Provenance: each value below was estimated by a machine-learned model emulating the named method, and none was calculated or measured. Some random noise has been added.

Evaluating the pairing energy (energy released on pairing) for neutral defects for a pair made of a manganese interstitial and copper on a lattice site in diamond-cubic Ge (Fd-3m) with ML-HSE06 gives 1.74 eV.
ML-HSE06 puts the binding energy (positive if they attract) (between neutral defects) for the Cu_i–As_B pair in h-boron nitride (P6_3/mmc, #194) at 2.1 eV.
Estimated segregation energy (minimum dopant energy over interface sites minus its energy within the semiconductor) for the Pt2Ge/Si (111) heterointerface hosting one C atom in place of a host Si atom (remark: an idealized interface) (ML-r²SCAN): about 0.3 eV.
The ML-HSE06 binding energy E_b (positive if bound) for neutral pair from neutral constituents for a substitutional palladium atom next to a substitutional lanthanum atom in diamond-cubic germanium (#227) is 2.10 eV.
Result for the C interstitial where Y2O3 meets Si (001) (remark: an idealized interface; a learned potential made the glass), ML-r²SCAN level, segregation energy (dopant energy at the best interface site minus that inside the semiconductor): -1.2 eV.
Here the interface segregation energy for an interstitial Co atom at the plane of contact between V and Si (110) (remark: an idealized interface) is given by ML-r²SCAN as about -2.1 eV.
The ML-HSE06 binding energy of the complex (neutral pair from neutral constituents, energy cost of separating the pair) for Sb_C-Zr_Si in 4H-SiC is 0.2 eV.
When a vacancy–magnesium defect pair (V$_\text{Si}$–Mg$_\text{Si}$) in zircon (ZrSiO$_4$) is treated with ML-HSE06, the binding energy of the complex (neutral defects, positive means attraction) is about 2.92 eV.
The table lists the ML-HSE06 binding energy (positive if they attract) (between neutral defects) for zinc in an interstitial position next to chromium incorporated on the copper sublattice (Znᵢ–Cr(Cu)) in cuprite Cu₂O as 1.0 eV.
The ML-HSE06 prediction for the binding energy of the complex (neutral pair from neutral constituents, isolated defects minus complex) of an interstitial F atom complexed with an interstitial vanadium atom in zinc-blende GaP (F-43m) is about 2.1 eV.
At the ML-r²SCAN level, the interface segregation energy (lowest-energy interface site minus semiconductor bulk site) for one Zr atom in an interstitial position at the interface between Ga0.9Al0.1O1.5 and Si (001) (remark: an idealized interface; a learned potential made the glass) is -2.6 eV.
